About these data: all values are estimated by a machine-learned model of the named method and are neither calculated nor measured. Some random noise has been added.

For the association energy (neutral pair from neutral constituents, positive if bound) for the Si–H complex (Si_Ti–Hᵢ) in rutile titania, the ML-HSE06 value is 1.0 eV.
ML-HSE06 pairing energy (neutral defects, > 0 is attractive) for a Na–Sc defect pair (Na_{Mo}–Sc_{Mo}) in 2H-MoS2 (P63/mmc): about 0.4 eV.
For an extra iron atom between lattice sites added to the N2V cluster in silicon-I, the trapping energy (energy released when the neutral cluster binds one more neutral interstitial) expected from ML-HSE06 is 1.38 eV.
The ML-HSE06 number for the pairing energy (positive = bound) for neutral pair from neutral constituents of Cr_Si-Y_Si in Si (elemental silicon) is 2.7 eV.
We report the ML-r²SCAN interfacial segregation energy for interstitial zinc at the germanium(110) face beneath a layer of trinickel silicide (remark: an idealized interface) as -2.3 eV.
At the ML-r2SCAN+rVV10 level, the separation energy per unit area (after relaxation, impurity kept on the side that minimizes the energy) for the bismuth(0001)/aluminum nitride (10-10) boundary decorated with 3.7 carbon atoms per square nanometre (remark: this method failed its lab check) is about 1.0 J/m^2.
This section concerns the titanium/silicon(100) heterointerface hosting the Ti_i defect (remark: an idealized interface), whose dopant segregation energy (best interface site relative to the semiconductor interior, negative if the interface is preferred) in ML-r²SCAN is about -1.67 eV.
Q: What is the ML-HSE06 pairing energy for neutral defects (positive if bound) for a defect pair of substitutional Hf on the Ge site and substitutional Ba on the Ge site (Hf_Ge–Ba_Ge) in zincblende Si0.5Ge0.5 (ordered alloy)? A: 0.99 eV.
The ML-HSE06 binding energy (positive if they attract) (between neutral defects) for the Hf(Cd)-Hf(i) associate in zinc-blende CdTe is 1.0 eV.
With the ML-HSE06 functional, the E$_b$ (neutral pair from neutral constituents, energy released on pairing) for a vacancy of Te next to a vacancy of Te in zinc-blende CdTe (F-43m) works out to 1.59 eV.
For one zirconium atom in an interstitial position at the plane of contact between a-SnO2 and silicon(100) (remark: an idealized interface; a learned potential made the glass), the dopant segregation energy expected from ML-r²SCAN is about -4.8 eV.
